Learned estimates of DFT results for known or invented materials:

Compound & Space group & Functional & Modulus of elasticity in shear [GPa] \\
\hline
Hf$_{2}$MoC$_{3}$ & No. 71 & ML-DFT-r2SCAN & 200 \\